Estimated by a model fitted to DFT

ML-predicted r2SCAN+rVV10 run on P63/mmc Zr(10-11) on I-42d CdGeAs2(100) (remark: this method failed a lab check: work of separation) finished: separation work = 3.03 J m-2
ML-predicted r2SCAN+rVV10 run on NbB2(10-11) (P6/mmm) deposited on Ti2GaN(0001) (P63/mmc) finished: separation work = 4.6 J m-2
ML-predicted r2SCAN+rVV10 run on P213 CoSi(100) on P6222 CrSi2(10-10) (remark: this method failed a lab check: work of separation) finished: separation work = 3.41 J m-2
ML-predicted r2SCAN+rVV10 run on PtGe2(101) (Pnnm) deposited on ErMg(110) (Pm-3m) finished: separation work = 3.04 J m-2
ML-predicted r2SCAN+rVV10 run on Na3P(10-10) (P63/mmc) deposited on LiCoO2(0001) (R-3m) finished: separation work = 0.93 J m-2
ML-predicted r2SCAN+rVV10 run on PdS(101) (P42/m) deposited on SnTe(110) (Fm-3m) finished: separation work = 1.06 J m-2
ML-predicted r2SCAN+rVV10 run on ZnAl2O4(110) (Fd-3m) deposited on LaLuO3(001) (Pnma) finished: separation work = 2.59 J m-2
ML-predicted r2SCAN+rVV10 run on Cu2GeTe3(101) (Imm2) deposited on LaH2(111) (Fm-3m) finished: separation work = 1.76 J m-2
ML-predicted r2SCAN+rVV10 run on MoP(10-10) (P-6m2) deposited on MgTa2O6(100) (P42/mnm) (remark: this method failed a lab check: work of separation) finished: separation work = 0.58 J m-2
ML-predicted r2SCAN+rVV10 run on Nb5B6(010) (Cmmm) deposited on Ca2Ta2O7(100) (Fd-3m) (remark: this method failed a lab check: work of separation) finished: separation work = 1.25 J m-2
ML-predicted r2SCAN+rVV10 run on Immm Ti3B4(001) on Fm-3m SnTe(100) (remark: this method failed a lab check: work of separation) finished: separation work = 2.13 J m-2
ML-predicted r2SCAN+rVV10 run on TlCl(100) (Pm-3m) deposited on NaCl(110) (Fm-3m) finished: separation work = 0.25 J m-2
ML-predicted r2SCAN+rVV10 run on As(0001) (R-3m) deposited on RuAl2(111) (Fddd) (remark: this method failed a lab check: work of separation) finished: separation work = 1.3 J m-2
ML-predicted r2SCAN+rVV10 run on AgScO2(0001) (R-3m) deposited on HfS2(0001) (P-3m1) finished: separation work = 0.97 J m-2
ML-predicted r2SCAN+rVV10 run on Pa(110) (I4/mmm) deposited on Zr3Si(100) (P42/n) finished: separation work = 3.4 J m-2
ML-predicted r2SCAN+rVV10 run on Cr3C2(101) (Pnma) deposited on Sr2ZnN2(110) (I4/mmm) (remark: this method failed a lab check: work of separation) finished: separation work = 1.81 J m-2